These calculated values have been blurred a little, so none is exact

Task: estimate the approximate HSE06 result for a nearest-neighbor pair of interstitial O and a Hf atom occupying a La site in hexagonal La2O3.
Answer: energy lowering upon pairing, Hf_La(+1) + O_i(0) → Hf_La–O_i(+1) 0.43 eV

Q: What does approximate HSE06 give for a Mg atom occupying a Ga site beside Cl replacing an O atom in beta-Ga2O3?
A: The binding energy with pair and constituents neutral is 4.39 eV.

Task: estimate the approximate HSE06 result for a nearest-neighbor pair of a V_Si vacancy and substitutional Sn on the Si sublattice in silicon.
Answer: binding energy (positive if they attract) (Sn_Si(0) + v_Si(0) → Sn_Si–v_Si(0)) 1.24 eV

Task: estimate the approximate r2SCAN result for Co_W with a neighbouring V_W in bcc W.
Answer: energy barrier for diffusion (excluding formation) (in all three dimensions) 1.51 eV